Values estimated by a neural network (not simulated directly).

* a-Sb<sub>8</sub>Ga<sub>8</sub>Te<sub>68</sub>Se<sub>16</sub>: ML-r2SCAN+D3 (remark: a learned potential made the glass) predicted gap without tail states 0.93 eV
* amorphous Ge46Te43Se11: ML-HSE06 (remark: a learned potential made the glass) predicted gap without tail states 1.31 eV
* amorphous Pr60Si40 oxide: ML-HSE06 (remark: a learned potential made the glass) predicted gap with tail states 5.44 eV
* a-Si<sub>0.61</sub>Sc<sub>0.29</sub>Ta<sub>0.1</sub>O<sub>1.293</sub>N<sub>0.408</sub>: ML-r²SCAN (remark: a learned potential made the glass) predicted gap with tail states 3.12 eV
* amorphous S37Ta34Al24Sc5 oxide: ML-r²SCAN (remark: a learned potential made the glass) predicted gap with tail states 3.67 eV
* amorphous 83.7SiO<sub>2</sub>-16.3Ta<sub>2</sub>O<sub>5</sub> (mol%): ML-HSE06 (remark: a learned potential made the glass) predicted gap with tail states 5.36 eV
* amorphous 42Al<sub>2</sub>O<sub>3</sub>-36Sc<sub>2</sub>O<sub>3</sub>-22Ta<sub>2</sub>O<sub>5</sub> (mol%): ML-HSE06 (remark: a learned potential made the glass) predicted gap with tail states 5.10 eV
* amorphous 47.9SiO<sub>2</sub>-32.3TiO<sub>2</sub>-15.6Sc<sub>2</sub>O<sub>3</sub>-4.2Y<sub>2</sub>O<sub>3</sub> (mol%): ML-HSE06 (remark: a learned potential made the glass) predicted gap with tail states 4.59 eV
* a-Sb<sub>21</sub>Ge<sub>25</sub>Si<sub>23</sub>Te<sub>31</sub>: ML-HSE06 (remark: a learned potential made the glass) predicted gap without tail states 1.34 eV
* a-As<sub>22</sub>Si<sub>20</sub>S<sub>36</sub>Te<sub>22</sub>: ML-r2SCAN+D3 (remark: a learned potential made the glass) predicted gap without tail states 1.74 eV
* amorphous 52.4Al<sub>2</sub>O<sub>3</sub>-38.1Ta<sub>2</sub>O<sub>5</sub>-9.5SiO<sub>2</sub> (mol%): ML-HSE06 (remark: a learned potential made the glass) predicted gap with tail states 4.93 eV
* amorphous 85.7SiO<sub>2</sub>-5.8Al<sub>2</sub>O<sub>3</sub>-8.5TiO<sub>2</sub> (mol%): ML-r²SCAN (remark: a learned potential made the glass) predicted gap with tail states 3.53 eV
* amorphous Ta44Mg29La24Si3 oxide: ML-r²SCAN (remark: a learned potential made the glass) predicted gap with tail states 4.00 eV
* amorphous Sb<sub>35</sub>Ga<sub>65</sub> alloy: ML-r2SCAN+D3 (remark: a learned potential made the glass) predicted gap without tail states 1.35 eV
* a-Ge<sub>16</sub>Si<sub>8</sub>Sb<sub>8</sub>Se<sub>43</sub>S<sub>25</sub>: ML-HSE06 (remark: a learned potential made the glass) predicted gap without tail states 2.62 eV
* amorphous As78Sr22 oxynitride with 7% N: ML-r²SCAN (remark: a learned potential made the glass) predicted gap with tail states 2.96 eV
* amorphous Al55La41Mg4 oxynitride with 27% N: ML-HSE06 (remark: a learned potential made the glass) predicted gap with tail states 3.74 eV
* a-Si<sub>15</sub>S<sub>17</sub>Te<sub>60</sub>Se<sub>8</sub>: ML-HSE06 (remark: a learned potential made the glass) predicted gap without tail states 1.59 eV
* amorphous Se62Ta32Mg6 oxide: ML-r²SCAN (remark: a learned potential made the glass) predicted gap with tail states 3.17 eV
* a-Ge<sub>32</sub>Si<sub>20</sub>S<sub>42</sub>Se<sub>6</sub>: ML-HSE06 (remark: a learned potential made the glass) predicted gap without tail states 2.19 eV
* amorphous Mg42Al41Ta17 oxide: ML-HSE06 (remark: a learned potential made the glass) predicted gap with tail states 5.10 eV
* a-Sb<sub>35</sub>Te<sub>37</sub>Ga<sub>28</sub>: ML-HSE06 (remark: a learned potential made the glass) predicted gap without tail states 1.42 eV
* a-Ge<sub>17</sub>Si<sub>11</sub>Se<sub>72</sub>: ML-r2SCAN+D3 (remark: a learned potential made the glass) predicted gap without tail states 1.86 eV
* amorphous 82SiO<sub>2</sub>-18SrO (mol%): ML-HSE06 (remark: a learned potential made the glass) predicted gap with tail states 5.44 eV